Compound & Symmetry & System & Theory & Remark & Result \\
\hline
Ca1 In2 & P6$_{3}$/mmc & - & ML-DFT (r2SCAN) & - & intrinsic resistivity at 300 K 26.7 μΩ cm \\
Au8 Fe5 Pt5 & P-31m & (0001) face & an ML model of the study of adsorption in HSE06+D4 (starting from r2SCAN+rVV10's structures) & - & CO adsorption energy (HSE06+D4) -0.70 eV \\
F-43m AlAs(110) on F-43m TmNiSb(110) & - & - & ML-r2SCAN+rVV10 with HSE06 band edges & 4f levels left out & valence band offset (AlAs relative to TmNiSb) -1.00 eV \\
Cs1 Hf1 Na1 Te3 & C2/c & - & ML-hybrid DFT (HSE06) & - & estimated band gap 1.68 eV \\
Er₂MgSe₄ & Fd3̄m & iron incorporated on the erbium sublattice, in the growth limit that most favours this defect & ML-r2SCAN+rVV10 with HSE06 band edges & further charges may be stable & midgap formation energy 1.01 eV \\
graphite/1L-ZrNCl & - & - & ML-r2SCAN+rVV10 with HSE06 band edges & this method failed a lab check & n-type Schottky barrier height 0.24 eV \\
Cd1 Cs1 Li1 O7 P2 & Pmc2$_{1}$ & (110) face, from the bulk band edges & ML-DFT (r2SCAN) & - & valence band maximum below the vacuum level 6.37 eV \\
hexagonal YGa$_{2}$(0001)/fcc Al(110) & - & - & ML-r2SCAN+rVV10 & this method failed a lab check & work of separation 2.48 J/m² \\
GaAs$_{1-x}$Sb$_{x}$ (x = 0.125)/In$_{x}$Al$_{1-x}$As (x = 0.4375) interface on Al$_{0.9375}$Ga$_{0.0625}$As(001) & - & - & ML-HSE06 with spin–orbit coupling & this method failed a lab check & conduction band offset (In$_{0.4375}$Al$_{0.5625}$As relative to GaAs$_{0.875}$Sb$_{0.125}$) 0.24 eV \\
In4 Se5 Zn1 & P-3m1 & (0001) face, from the bulk band edges & ML-hybrid DFT (HSE06) & - & valence band maximum below the vacuum level 5.76 eV \\
melt-quenched amorphous Si$_{0.81}$Y$_{0.13}$Ta$_{0.06}$O$_{1.965}$ & - & - & ML-DFT (r2SCAN) & a learned potential made the glass & estimated electronic gap counting tail states 4.50 eV \\
trigonal MgBr$_{2}$(0001)/orthorhombic Y$_{3}$TaO$_{7}$(100) heterointerface & - & - & ML-r2SCAN+rVV10 with HSE06 band edges & - & valence band offset (MgBr$_{2}$ relative to Y$_{3}$TaO$_{7}$) -2.41 eV \\